About these data: all values are estimated by a machine-learned model of the named method and are neither calculated nor measured. Some random noise has been added.

The ML-predicted HSE06 data give the pair binding energy (energy released on pairing) for neutral pair from neutral constituents for the Hf-Mg pair (Hf_i–Mg_Ge) in zinc-blende Si0.5Ge0.5 (an ordered alloy) as about 2.3 eV.
System: the B–Ru complex (B$_{i}$–Ru$_{i}$) in Si; functional: ML-predicted HSE06; binding energy (positive if they attract) (between neutral defects): 1.7 eV.
For the interstitial trapping energy (energy before capture minus energy after, neutral charge states throughout) for the complex formed when the platinum interstitial joins a dopant-vacancy complex of composition As4V in diamond cubic Si (Fd-3m), the ML-predicted HSE06 value is about 2.3 eV.
Turning to a Fe interstitial defect neighboring a Zr interstitial defect (Fe(i)–Zr(i)) in Ge, the ML-predicted HSE06 binding energy of the complex (positive means attraction) for neutral defects amounts to 1.67 eV.
At the ML-predicted HSE06 level, the binding energy of the complex (energy cost of separating the pair) for neutral defects for a Zr–Ag defect pair (Zr<sub>Ge</sub>–Ag<sub>i</sub>) in zincblende Si<sub>0.5</sub>Ge<sub>0.5</sub> (F-43m, cubic, alloy with ordered site occupancy) is 2.55 eV.
For Cr on Si's site next to Li on Si's site in diamond cubic Si (Fd-3m), the ML-predicted HSE06 Eb (neutral pair from neutral constituents, > 0 is attractive) is 1.7 eV.
Density functional theory with ML-predicted HSE06 puts the interstitial-to-cluster binding energy for the complex formed when a single vanadium interstitial joins a cluster of one B substituted next to a vacancy in diamond-cubic Ge (remark: all defects neutral) at 4.15 eV.
The ML-predicted HSE06 data give the pairing energy (positive = bound) for neutral defects for the (Y_Si–Re_Si) defect complex in diamond cubic elemental silicon as 2.69 eV.
If ML-predicted HSE06 is used for the (Li_{i}–Li_{i}) defect complex in α-Ge, the resulting binding energy E_b (positive means attraction) for neutral defects is about 1.0 eV.
Within ML-predicted HSE06, the capture energy (drop in energy on adding one neutral interstitial to the neutral cluster) for the Ga3V cluster in α-germanium after capturing one gold atom in an interstitial position comes to 4.56 eV.
System: the P2Al2V complex in α-Ge (remark: all defects neutral); functional: ML-predicted HSE06; overall binding energy: 3.57 eV.
Within the ML-predicted HSE06 approximation, the pairing energy for neutral pair from neutral constituents (energy released on pairing) for Wᵢ–H(Si) in diamond cubic Si takes the value 2.9 eV.
Question: For a Ru-on-Ge substitution complexed with the Ta interstitial in zinc-blende SiGe (ordered alloy phase), what is the binding energy Eb (energy cost of separating the pair) for neutral defects in ML-predicted HSE06? Answer: about 1.41 eV.
